Crystal	Symmetry	Case	Functional	Remark	Result
Mg0.1875Zn0.8125O/In0.1875Ga0.8125N interface, (0001) orientation, at the in-plane lattice constant of GaN	-	-	ML-HSE06 + SOC	this method failed a lab check	valence band offset (Mg0.1875Zn0.8125O relative to In0.1875Ga0.8125N) -0.26 eV
Ge5SbSe4 glass	-	-	ML-r²SCAN+rVV10	a learned potential made the glass	Young's modulus (Y) 35.4 GPa
Ti3Ba in contact with a-Al2O3	-	-	ML-r²SCAN	a learned potential made the glass; this method failed a lab check	effective work function (EWF) 3.22 eV
In0.4375Ga0.5625As0.8125P0.1875/AlAs0.75P0.25 interface, (001) orientation, at the in-plane lattice constant of In0.125Al0.875As	-	-	ML-HSE06 + SOC	this method failed a lab check	valence band offset (In0.4375Ga0.5625As0.8125P0.1875 relative to AlAs0.75P0.25) 0.60 eV
Al1 Cu3 O6	P-1	-	ML-r²SCAN+rVV10	-	bulk modulus B 131 GPa
Ca1 F1 P1 Ru1	P4/nmm	-	ML-r²SCAN	-	bulk modulus B 102 GPa
largely disordered Zr in contact with a-Al2O3	-	-	ML-r²SCAN	a learned potential made the glass; this method failed a lab check	effective work function (EWF) 3.62 eV
O32 Pt1 Sn7 W8(001) surface	C2	from the bulk band edges	ML-r²SCAN	-	ionization potential 5.97 eV
niobium trisulfide	P-1	substitutional P impurity at the S site	ML-r²SCAN+rVV10 with HSE06 band edges	further charges may be stable	transition level ε(0/-) measured from the VBM 0.91 eV
Ga2 Sn2 Te5	C2	-	ML-r²SCAN+rVV10	-	hole effective mass 0.39 mₑ
uranyl hydroxide	Pbca	-	ML-r²SCAN+rVV10, without spin-orbit coupling, averaged at 300 K, over all directions	-	mean hole effective mass m_h* 4.0 mₑ
Fm-3m BaTe(100) on Cmc21 BaZnF4(110)	-	-	ML-r²SCAN+rVV10	this method failed a lab check	ideal work of separation 0.76 J m⁻²
Hf2 In12 Mg9 Pt8 Sn9	P63/mmc	-	ML-r²SCAN	-	formation enthalpy -0.50 eV per atom
Si21.4Sc14.3O64.3 glass	-	-	ML-r²SCAN	a learned potential made the glass	per-atom formation energy -3.19 eV per atom
O4 Ru1 Tb1	R3	-	ML-r²SCAN	-	bulk modulus B 166 GPa
Al1 Ga3 Rh4 Y2(112) surface	P-4m2	-	ML-r²SCAN	-	surface energy 1.44 J m⁻²